# Machine-learning estimates for real and hypothetical materials (not calculations)

When NaAcMgTeO6 in P21/m is calculated with ML-r2SCAN shifted to the HSE06 gap, the static electronic birefringence is 0.0134.

We ran ML-r2SCAN+rVV10 shifted to the HSE06 gap on NbHOS in R3m and found that its static electronic birefringence is 0.32.

When SrTa2N4 in Cc is calculated with ML-r2SCAN shifted to the HSE06 gap, the static electronic birefringence is 0.100.

When Li2Si2O5·10H2O in Aea2 is calculated with ML-r2SCAN+rVV10 shifted to the HSE06 gap, the static electronic birefringence is 0.0206.